Estimates, from a fitted model

# ML-estimated Debye temperature [K]; ML-estimated Young's modulus [GPa]; ML-estimated thermal conductivity [W/(m K)]; ML-estimated formation enthalpy [eV/atom]
BiBS₃, 210 41.0 1.12 -0.42
SrGa₀.₅Al₀.₅Ge, 280 86 11.9 -0.56
Mg₀.₁Sc₀.₉, 350 77 10.0 -0.13
HoK2Bi2Se2O4, 220 64 1.18 -1.82
W3Sb, 270 242 16.0 0.24
tetragonal TmRh₂La₁.₉₆Ce₀.₀₄ [I4/mmm], 170 57 8.9 -0.69
Er3Sn13Ir4 [Pm-3n], 240 119 10.3 -0.53
MgPH₆NO₅, 480 53 1.23 -1.58